PZr$_3$ [Cmcm] was studied in ML-r²SCAN, where its phonon-limited resistivity at 300 K equals 76 μΩ cm.
DyBiO3 [P63/mmc] was studied in ML-r²SCAN, where its mean electron effective mass equals 0.51 m_e.
Within ML-r²SCAN+rVV10, a neutral K-site vacancy in AlK$_2$NaSb$_2$ [Ibam] (K-rich) is found to have a formation energy of 1.95 eV.
Within ML-r²SCAN+rVV10, amorphous Sr39Al34B21Si6 oxide (remark: a learned potential made the glass) is found to have a Young's modulus of 63 GPa.
V$_{\mathrm{Mo}}$ migration in AgMo$_2$O$_8$Tl$_3$ [P$\bar{3}$m1] (ion charge: 2, path: the easiest) was studied in ML-HSE06 on a learned potential's paths, where its migration barrier equals 1.61 eV.
Within ML-HSE06 + spin-orbit coupling, a Zn$_{0.1875}$Cd$_{0.125}$Mg$_{0.6875}$Se/CdS$_{1-x}$Se$_x$ (x = 0.25) heterostructure on GaAs(001) (remark: this method failed a lab check) is found to have a hole barrier from the first layer into the second of -0.13 eV.
Within an ML model of a dielectric-dependent hybrid + spin-orbit coupling, a β-Ga$_2$O$_3$/β-Al$_{0.75}$In$_{0.5}$Ga$_{0.75}$O$_3$ heterostructure on β-Al$_{0.75}$Ga$_{1.25}$O$_3$(001) (remark: this method failed a lab check) is found to have a hole barrier from the first layer into the second of -0.20 eV.
Within ML-r²SCAN, Ga$_4$Pd$_{10}$ZnZr [P4/mmm] is found to have a phonon-limited resistivity at 300 K of 20.9 μΩ cm.
Within ML-GGA-PBEsol, the (211) face of Ba$_4$O$_{12}$Sn$_3$Sr [Im$\bar{3}$m] is found to have a work function of 4.97 eV.
The dilute limit of Te doping in Al (aluminum) was studied in ML-r²SCAN, where its heat of solution from its element equals 1.79 eV.
C13H9NO4 [P-1] was studied in ML-r²SCAN+rVV10, where its mean electron effective mass equals 6.9 m_e.
Ba$_3$Dy$_2$O$_6$ [I4/mmm] was studied in ML-r²SCAN, where its shear modulus equals 38.5 GPa.
The (111) surface of Ir2Te3Se3 [Fdd2] was studied in ML-r²SCAN+rVV10, where its surface energy equals 0.79 J/m2.
The (112) surface of LaDyAl2O6 [P4/mmm] was studied in ML-r²SCAN, where its surface energy equals 1.72 J/m2.
Within ML-r²SCAN, the (101) face of CdMg$_3$O$_4$ [Imma] (from the bulk band edges) is found to have an ionization energy of 4.54 eV.
Within ML-r²SCAN+rVV10, the (010) face of GeIn$_2$Se$_4$ [C2/m] (from the bulk band edges) is found to have an ionization energy of 5.00 eV.
The (11$\bar{2}$0) face of AlGeMn$_3$N$_2$ReTi$_6$ [P3m1] was studied in ML-GGA-PBEsol, where its surface energy equals 2.55 J/m2.
AlNbRh$_6$ [P$\bar{3}$m1] was studied in ML-r²SCAN, where its plasma frequency equals 4.70 eV.
Within ML-r²SCAN, Ag$_3$As$_2$O$_8$Tl$_3$ [P$\bar{1}$] (remark: without LO-TO splitting) is found to have a highest zone-center phonon frequency of 819 cm-1.
Within ML-r²SCAN, glassy silicon lanthanum magnesium oxide (La/(Si+La+Mg) = 0.09, Mg/(Si+La+Mg) = 0.07) (remark: a learned potential made the glass) is found to have a formation energy of -2.98 eV/atom.
Within ML-r²SCAN, GdSi2 on Ge(111) is found to have an interface energy of -0.35 J/m².
Within ML-r²SCAN, Lu3Ba on amorphous SiO2 (remark: a learned potential made the glass; this method failed a lab check) is found to have an effective work function of 2.88 eV.
Within ML-r²SCAN+rVV10, a cubic AgBr (100)/defect chalcopyrite ZnAl$_2$Se$_4$ (100) junction (remark: this method failed a lab check) is found to have a work of separation of 0.30 J/m².
Within ML-r²SCAN+rVV10, amorphous Mo60Si40 oxynitride with 16% N (remark: a learned potential made the glass) is found to have a formation energy of -2.32 eV/atom.